Approximate values from a learned model for possibly hypothetical materials (not first-principles results):

MgEr contact on GaN(000-1) by ML-r2SCAN -> specific interface energy γi -1.38 J/m²
Cu2 Mg1 Nd2 (No. 127) by ML-r2SCAN (remark: without LO-TO splitting) -> maximum zone-center phonon frequency (no LO-TO splitting) 196 cm^-1
Cl12 K3 La1 Lu1 Rb3 (No. 1) by ML-r2SCAN+rVV10 -> hole effective mass 17.2 m₀
Ta3WRe2C (Fd-3m), (311) surface by ML-r2SCAN -> work function φ 4.13 eV
Pt(111)/Zr-terminated aluminium diboride-type ZrB2(0001) stack by ML-r2SCAN+rVV10 (remark: this method failed a lab check) -> work of separation 5.99 J/m²
W(110) on Na2O(110) (antifluorite structure) by ML-r2SCAN+rVV10 with HSE06 band edges -> electron Schottky barrier 0.03 eV
(011) Ba4 Ge1 N4 surface (No. 2) by ML-r2SCAN -> γ_surf 0.50 J/m²
H3 Pr1 (No. 14), evaluated at temperature T = 300 K by ML-r2SCAN -> κ_lat without phonon-isotope scattering 8.2 W m⁻¹ K⁻¹
Mg2 P4 Si1 Sn1 (No. 1) by ML-HSE06 -> ε_inf 7.67
As1 Ho3 O7 (No. 12) by ML-r2SCAN -> formation enthalpy -3.20 eV atom⁻¹
Al2 Ga1 Rh5 (No. 55) by ML-r2SCAN -> free-carrier plasma frequency 3.14 eV
Co1 S5 Ta2 (No. 63) by ML-HSE06 -> predicted band gap Eg 0.00 eV
NbPd3(112) [I4/mmm] on top of Bi2O2Te(112) [I4/mmm] by ML-r2SCAN+rVV10 (remark: this method failed a lab check) -> work of separation 1.97 J/m²
Ge1 La1 Ru1 (No. 129) by ML-r2SCAN -> resistivity ρ at 300 K 69 μΩ cm
AlP/Al0.5Ga0.5As0.0625P0.9375 on AlAs0.4375P0.5625(001) by ML-HSE06 + SOC (remark: this method failed a lab check) -> valence band offset ΔEv (positive if lower in the second layer) -0.34 eV
Fm-3m SrO(100) on R-3m AgInO2(01-12) by ML-r2SCAN+rVV10 with HSE06 band edges -> valence band offset ΔEv (positive if lower in the substrate) -0.30 eV
Pb(001) on TaN-ended Ta2N(11−21) (ε-Fe2N structure) by ML-r2SCAN+rVV10 (remark: this method failed a lab check) -> work of separation 1.84 J/m²
Ir1 Nb1 (No. 6) by ML-HSE06 -> predicted band gap Eg 0.00 eV
Au1 Pt6 Rh1 (No. 12) by ML-r2SCAN -> formation enthalpy 0.03 eV atom⁻¹
ordered Ga0.6Al0.4N (No. 2) by ML-r2SCAN -> CBM effective mass 0.252 m₀
interface between crystalline PdZn and a-SiO2 by ML-r2SCAN (remark: a learned potential made the glass) -> unrelaxed Wad 0.23 J/m²
Y8Sc23VO48 (P2) by ML-r2SCAN -> predicted band gap Eg 1.23 eV
C1 Si1 (No. 186), substitutional oxygen impurity at the carbon site (OC) by ML-r2SCAN with HSE06 band edges (remark: further charges may be stable) -> (1+/0) thermodynamic transition level above the valence band edge 2.42 eV
Hf2Ag (I4/mmm) by ML-PBEsol + SOC -> resistivity ρ at 300 K 22.0 μΩ cm